Estimates for ideal, clean interfaces

* Cmcm NiB(010) on Pnnm PtGe2(110): estimated r²SCAN+rVV10 work of separation 1.8 J/m²
* film of cubic iridium (100) on cubic TbZn (111): estimated r²SCAN+rVV10 work of separation 4.8 J/m²
* P63/mmc ZrNi3(10-10) on P-3m1 Ag2BaS2(10-11): estimated r²SCAN+rVV10 (remark: this method failed a lab check: work of separation) work of separation 1.7 J/m²
* dimolybdenum carbide (111) covered by gallium (010): estimated r²SCAN+rVV10 (remark: this method has passed no lab check, and failed one on pairs that react) work of separation 3.1 J/m²
* film of rhombohedral bismuth (0001) on rhombohedral KLaTe₂ (10-11): estimated r²SCAN+rVV10 (remark: this method failed a lab check: work of separation) work of separation 0.3 J/m²
* film of cubic palladium (111) on tetragonal pentatungsten trisilicide (100): estimated r²SCAN+rVV10 work of separation 4 J/m²
* P4/mbm Nb3Si2(110) on Fm-3m YB12(111): estimated r²SCAN+rVV10 work of separation 5.1 J/m²
* film of orthorhombic titanium monosilicide (001) on cubic silver (100): estimated r²SCAN+rVV10 work of separation 2 J/m²
* Pm-3m TiRu(111) on C2/m Ni3Sn4(001): estimated r²SCAN+rVV10 work of separation 3.5 J/m²
* P-3m1 NiTe2(0001) on Fm-3m PtSn2(111): estimated r²SCAN+rVV10 work of separation 0.7 J/m²
* film of tetragonal Gd₂BiO₂ (103) on cubic lithium (110): estimated r²SCAN+rVV10 work of separation 1.2 J/m²
* film of cubic niobium (111) on hexagonal YGa₂ (0001): estimated r²SCAN+rVV10 work of separation 3.2 J/m²
* film of cubic beryllium sulfide (110) on tetragonal barium ditelluride (112): estimated r²SCAN+rVV10 work of separation 0.5 J/m²
* film of cubic tantalum nitride (100) on orthorhombic tungsten diphosphide (021): estimated r²SCAN+rVV10 work of separation 2.6 J/m²
* film of cubic ZrMo₂ (110) on cubic magnesium germanide (110): estimated r²SCAN+rVV10 (remark: this method failed a lab check: work of separation) work of separation 2.8 J/m²
* film of cubic YNi₂ (110) on cubic MgAu (100): estimated r²SCAN+rVV10 work of separation 2.9 J/m²
* film of titanium disilicide (021) [Cmcm] on hexagonal chromium aluminum carbide (0001): estimated r²SCAN+rVV10 work of separation 4.5 J/m²
* Pna21 BeSiN2(100) on Pnma SnSe(100): estimated r²SCAN+rVV10 work of separation 1.4 J/m²
* film of cubic niobium (100) on cubic magnesium silicide (110): estimated r²SCAN+rVV10 (remark: this method failed a lab check: work of separation) work of separation 2.6 J/m²
* film of monoclinic Pt₆Si₅ (001) on orthorhombic palladium diselenide (001): estimated r²SCAN+rVV10 (remark: this method failed a lab check: work of separation) work of separation 1.1 J/m²
* film of tetragonal copper indium diselenide (101) on rhombohedral cesium dichloroiodide (10-11): estimated r²SCAN+rVV10 work of separation 0.6 J/m²
* I4/mmm ZrAl3(001) on Pm-3m KMgF3(110): estimated r²SCAN+rVV10 (remark: this method failed a lab check: work of separation) work of separation 0.8 J/m²
* film of hexagonal tungsten carbide (10-11) on orthorhombic thorium diselenide (101): estimated r²SCAN+rVV10 (remark: this method failed a lab check: work of separation) work of separation 2.2 J/m²
* P-3m1 PtS2(0001) on Fd-3m ZnFe2O4(111): estimated r²SCAN+rVV10 work of separation 0.4 J/m²